Machine-learning estimates, not calculations

* cubic FeNi3(110) deposited on orthorhombic Ca3VN3(010): ML-r2SCAN+rVV10 (remark: this method failed a lab check: work of separation) work of separation (WoS) 1.4 J/m²
* R-3m B6P(10-11) on P2/c InTaO4(010): ML-r2SCAN+rVV10 work of separation (WoS) 2.1 J/m²
* P21/m PbTi3O7(100) on Fm-3m GeTe(110): ML-r2SCAN+rVV10 work of separation (WoS) 0.4 J/m²
* Pm-3m TaIr3(110) on Pa-3 RuS2(100): ML-r2SCAN+rVV10 (remark: this method failed a lab check: work of separation) work of separation (WoS) 2.8 J/m²
* tetragonal Ta2B(001) deposited on hexagonal WN(10-10): ML-r2SCAN+rVV10 work of separation (WoS) 4.2 J/m²
* cubic Li2Te(111) deposited on rhombohedral RbLuSe2(11-20): ML-r2SCAN+rVV10 work of separation (WoS) 0.5 J/m²
* monoclinic Ga2O3(100) deposited on tetragonal AlInAs2(100) [zincblende (110)]: ML-r2SCAN+rVV10 work of separation (WoS) 0.8 J/m²
* Cmcm YGe(010) on Pm-3m TbHg(110): ML-r2SCAN+rVV10 work of separation (WoS) 2 J/m²